Estimates for ideal, clean interfaces

crystal & method & remark & work of separation [J/m²] \\
\hline
Cmcm ZrSi2(001) on P-3m1 Tm2O2S(01-11) & ML-predicted r²SCAN+rVV10 & this method failed a lab check: work of separation & 1.69 \\
TaNi3(001) [Pmmn]/Cu(111) [Fm-3m] interface & ML-predicted r²SCAN+rVV10 & - & 4.1 \\
Im-3m V(110) on R-3m PtCoO2(01-12) & ML-predicted r²SCAN+rVV10 & - & 4.57 \\
Zr-terminated CaZrO3(010) (orthorhombic perovskite type) with a Zr(0001) overlayer & ML-predicted r²SCAN+rVV10 & this method failed a lab check: a work of adhesion's change between two substrates & 2.13 \\
Fd-3m LaRu2(100) on Fm-3m ScAs(100) & ML-predicted r²SCAN+rVV10 & - & 2.3 \\
TiB2(0001) [P6/mmm]/ZnCN2(110) [I-42d] interface & ML-predicted r²SCAN+rVV10 & this method failed a lab check: work of separation & 2.54 \\
R-3m Sr2NBr(10-14) on I-42d AgInSe2(110) & ML-predicted r²SCAN+rVV10 & - & 0.78 \\
HfH2(112) [I4/mmm]/MgCu2(100) [Fd-3m] interface & ML-predicted r²SCAN+rVV10 & - & 2.57 \\
Nb3B4(001) [Immm]/CsBr(110) [Pm-3m] interface & ML-predicted r²SCAN+rVV10 & this method failed a lab check: work of separation & 0.56 \\
I4/mmm Ca4P2O(001) on Fm-3m PbSe(111) & ML-predicted r²SCAN+rVV10 & - & 0.88 \\
ErMg(100) [Pm-3m]/YB12(100) [Fm-3m] interface & ML-predicted r²SCAN+rVV10 & - & 3.84 \\
YSi2(103) [I41/amd]/Pd(110) [Fm-3m] interface & ML-predicted r²SCAN+rVV10 & - & 4.13 \\
ThOTe(001) [P4/nmm]/SiSe2(110) [Ibam] interface & ML-predicted r²SCAN+rVV10 & - & 0.19 \\
Mo3Ga(111) [Pm-3n]/PtS(100) [P42/mmc] interface & ML-predicted r²SCAN+rVV10 & this method failed a lab check: work of separation & 3.41 \\
HfPdSn(110) [F-43m]/CaCN2(01-12) [R-3m] interface & ML-predicted r²SCAN+rVV10 & - & 1.31 \\
SrZrO3(100) [Pm-3m]/RuSb2(010) [Pnnm] interface & ML-predicted r²SCAN+rVV10 & - & 0.63 \\
CaPtF6(01-12) [R-3]/Ba3As2O8(0001) [R-3m] interface & ML-predicted r²SCAN+rVV10 & - & 0.35 \\
Pt3Te4(0001) [R-3m]/TmTl(110) [Pm-3m] interface & ML-predicted r²SCAN+rVV10 & - & 1.54 \\
P4/mmm MnAl(001) on Fm-3m Na2Te(111) & ML-predicted r²SCAN+rVV10 & this method failed a lab check: work of separation & 0.56 \\
AlTaO4(010) [Pbcn]/Ca2Ge(001) [Pnma] interface & ML-predicted r²SCAN+rVV10 & - & 1.31 \\
VRh3(100) [Pm-3m]/LaNbO4(110) [C2/c] interface & ML-predicted r²SCAN+rVV10 & this method failed a lab check: work of separation & 1.26 \\
P3121 Se(10-10) on I4/mmm Cs2HgO2(101) & ML-predicted r²SCAN+rVV10 & - & 0.28 \\
LaCuOSe(100) [P4/nmm]/BaTiO3(11-20) [R3m] interface & ML-predicted r²SCAN+rVV10 & - & 1.07 \\
WSi2(101) (molybdenum disilicide type) with a Co(0001) overlayer & ML-predicted r²SCAN+rVV10 & this method has passed no lab check, and failed one on pairs that react & 4.21 \\